Values estimated by a neural network for known or invented materials (not calculations).

ML-r2SCAN run on K2Zn3F8 (C2/m) finished: electron effective mass m* = 0.56 mₑ
ML-r2SCAN run on SnMgNiF6 (P-31c) finished: electron effective mass m* = 10.6 mₑ
ML-r²SCAN+U run on Ba2Pb3O8 (C2/m) finished: electron effective mass m* = 0.40 mₑ
ML-r²SCAN+rVV10 run on S18H9BBrO2N3 (P-1) finished: electron effective mass m* = 5.3 mₑ
ML-r2SCAN run on Sr3CaO4 (I4/mmm) finished: electron effective mass m* = 0.54 mₑ
ML-r2SCAN run on NiMn3Rh8S16 (R3m) finished: electron effective mass m* = 1.78 mₑ
ML-r²SCAN+rVV10 run on C13H11FO4 (P-1) finished: electron effective mass m* = 7.1 mₑ
ML-r²SCAN+rVV10 run on ordered Sb2Se2.5S0.5 (P21/c) finished: electron effective mass m* = 0.40 mₑ
ML-r2SCAN run on CaMnAg2F10 (P21/m) finished: electron effective mass m* = 3.6 mₑ
ML-r2SCAN run on SiOI2 (Pna21) finished: electron effective mass m* = 0.94 mₑ
ML-r²SCAN+rVV10 run on LiAgSiF6 (P31m) finished: electron effective mass m* = 0.66 mₑ
ML-r2SCAN run on RbThBS4 (P21/m) finished: electron effective mass m* = 1.62 mₑ
ML-r²SCAN+U run on Na2Mn3F8 (C2/m) finished: electron effective mass m* = 0.57 mₑ
ML-r²SCAN+rVV10 run on C2H4Cl2HgN4 (P21/c) finished: electron effective mass m* = 1.10 mₑ
ML-r²SCAN+rVV10 run on Cs2CaSn2S4 (P1) finished: electron effective mass m* = 0.60 mₑ
ML-r²SCAN+rVV10 run on TlIn5I6 (C2/m) finished: electron effective mass m* = 0.29 mₑ